Surrogate-model predictions (not calculations).

Calculations on Tl2RbAsO4 (#44) with ML-r²SCAN yield a hole DOS mass mdh of 1.83 m_e. Calculations on YTi3S6 (#2) with ML-r²SCAN yield a C12 of 35 GPa. Calculations on BaCu2Ru9 (#141) with ML-r²SCAN yield a C13 of 113 GPa. With ML-r²SCAN with HSE06 band edges, we obtain for the V_{O} defect in SiSnGeO6 (#15) (under the most favorable growth conditions for the defect) (remark: further charges may be stable) a formation energy in the +2 charge state with the Fermi level at the valence band maximum of -3.76 eV. Calculations on Cr8AgPd3PtAu3 (#74) with ML-r²SCAN yield an imaginary part of the dielectric constant due to interband transitions at 1.25 eV of 28.0. Calculations on Ti2Ni3Bi3 (Fddd) with ML-r²SCAN+rVV10 yield a C13 of 46 GPa. With ML-r²SCAN, we obtain for WOs4Cu (#47) a reflectivity at the bottom of the spectral dip of 59.8 %. With ML-HSE06, we obtain for Rb4BaAs5O15Cl (#75) an electronic polarisability of 39.7 Å³ per formula unit.